Estimated by a model fitted to DFT

{"compound": "cubic VN (100)/orthorhombic CaCl2 (100)", "method": "ML-estimated r2SCAN+rVV10", "remark": "this method failed a lab check: work of separation", "work per unit area to separate the interface into two free surfaces [J m-2]": 0.26}
{"compound": "Pnma Ir2Si(100) on Pmn21 Cu2HgSiS4(010)", "method": "ML-estimated r2SCAN+rVV10", "remark": "this method failed a lab check: work of separation", "work per unit area to separate the interface into two free surfaces [J m-2]": 1.85}
{"compound": "Fm-3m Ag(110) on R-3m Pt3Te4(0001)", "method": "ML-estimated r2SCAN+rVV10", "work per unit area to separate the interface into two free surfaces [J m-2]": 1.13}
{"compound": "I41/a BaMoO4(001) on Pm-3m SrZrO3(110)", "method": "ML-estimated r2SCAN+rVV10", "work per unit area to separate the interface into two free surfaces [J m-2]": 1.03}
{"compound": "tetragonal Ba3In2O6 (001)/tetragonal AuI (001)", "method": "ML-estimated r2SCAN+rVV10", "work per unit area to separate the interface into two free surfaces [J m-2]": 0.35}
{"compound": "Fd-3m PrMg2(110) on Pm-3m AuZn(110)", "method": "ML-estimated r2SCAN+rVV10", "work per unit area to separate the interface into two free surfaces [J m-2]": 2.51}
{"compound": "orthorhombic Pt2Ge3 (201)/fcc Pb (100)", "method": "ML-estimated r2SCAN+rVV10", "work per unit area to separate the interface into two free surfaces [J m-2]": 1.35}
{"compound": "Fm-3m Pt(100) on I41/amd Sn(100)", "method": "ML-estimated r2SCAN+rVV10", "work per unit area to separate the interface into two free surfaces [J m-2]": 3.7}